Machine-learning estimates, not calculations

formula; method; remark; ideal work of separation [J/m2]
cubic ScRh3 (100)/cubic FeS2 (100) junction; ML-estimated r²SCAN+rVV10; this method failed a lab check: work of separation; 2.9
orthorhombic SrSi6N8 (010)/rhombohedral KLaTe2 (0001) junction; ML-estimated r²SCAN+rVV10; -; 0.4
monoclinic ZrTe3 (10-1)/cubic KZnF3 (110) junction; ML-estimated r²SCAN+rVV10; this method failed a lab check: work of separation; 0.5
Cu (111)/Sn-terminated CaSnO3 (010); ML-estimated r²SCAN+rVV10; this method failed a lab check: a work of adhesion's change between two substrates; 1.6